ML estimates for possibly hypothetical materials (not simulated directly):

crystal, space group, method, result
YBi3O6, Ia-3, ML-r²SCAN+U, electronic contribution to the dielectric constant 5.18
NaLi7Sb8C8, C2/c, ML-DFT-r2SCAN, high-frequency dielectric constant ε_∞ (r2SCAN) 8.8
SrCuYSe3, Cmcm, ML-DFT-r2SCAN, electronic contribution to the dielectric constant 6.70
Ti3Tc2O10, I41md, ML-r²SCAN and HSE06, electronic contribution to the dielectric constant 6.92
MgSeO4·2H2O, I-43d, ML-DFT-HSE06, electronic contribution to the dielectric constant 2.36
FeO(OH), Pnma, ML-DFT-r2SCAN, electronic contribution to the dielectric constant 5.33
MgSiAs3, C2, ML-r²SCAN and r²SCAN+rVV10, electronic contribution to the dielectric constant 10.7
Bi2Si2O7, P-1, ML-DFT-HSE06, electronic contribution to the dielectric constant 3.81
Na6Pd2PtO6, Pmna, ML-DFT-HSE06, electronic contribution to the dielectric constant 3.86
ScAl12As2CNO21, R3m, ML-DFT-r2SCAN, high-frequency dielectric constant ε_∞ (r2SCAN) 3.34
SrIn2O4, P1, ML-DFT-r2SCAN, high-frequency dielectric constant ε_∞ (r2SCAN) 4.07
YGa7N8, Cm, ML-DFT-r2SCAN, high-frequency dielectric constant ε_∞ (r2SCAN) 5.74
CsY2AuO4, P-3m1, ML-r²SCANh, electronic contribution to the dielectric constant 4.07
C5H9N9, I41, ML-DFT-r2SCAN, electronic contribution to the dielectric constant 2.58
LaCdAsO, R-3m, ML-DFT-HSE06, electronic contribution to the dielectric constant 8.2
Ba3Ga2O5F2, I4/mmm, ML-DFT-r2SCAN, electronic contribution to the dielectric constant 3.63
Na2MgSiS4, Pc, ML-DFT-r2SCAN, high-frequency dielectric constant ε_∞ (r2SCAN) 3.58
RbAl2NbO6, R-3, ML-PBE0, electronic contribution to the dielectric constant 2.77
Zr11ZnO24, Pmm2, ML-r²SCAN+U and HSE06, electronic contribution to the dielectric constant 5.03
Ni31FeO32, Pm-3m, ML-DFT-HSE06, electronic contribution to the dielectric constant 5.21
Ac12Ga8Sb2As3P15, C2/c, ML-HSEsol, electronic contribution to the dielectric constant 11.5
Be3In3Cu3Te9Pb2S2, Cm, ML-DFT-r2SCAN, high-frequency dielectric constant ε_∞ (r2SCAN) 11.2
Cu2Ge3O8, R32, ML-r²SCANh, electronic contribution to the dielectric constant 3.66
Mg3ZnTe4, P-43m, ML-r²SCAN and r²SCAN+rVV10, electronic contribution to the dielectric constant 5.58
YGa7Sn4Se2S14, P4/nnc, ML-DFT-r2SCAN, electronic contribution to the dielectric constant 7.28
Rb2MgI4, I4/mmm, ML-DFT-r2SCAN, electronic contribution to the dielectric constant 3.19
CoFe2F8, C2, ML-DFT-HSE06, electronic contribution to the dielectric constant 2.61
LiBaSb, P4/nmm, ML-DFT-r2SCAN, high-frequency dielectric constant ε_∞ (r2SCAN) 8.8
Sn2TiO3(TeO3), R3, ML-DFT-HSE06, electronic contribution to the dielectric constant 5.22
MgTiO3, Pmn21, "ML-HSE06, on the structure from r²SCANh", high-frequency dielectric constant (HSE06) 4.54
K2ZnTe2, Ibam, ML-r²SCAN+rVV10 and HSE06, electronic contribution to the dielectric constant 4.56
Mg2Sn3As3O18, C2/m, ML-DFT-HSE06, electronic contribution to the dielectric constant 3.45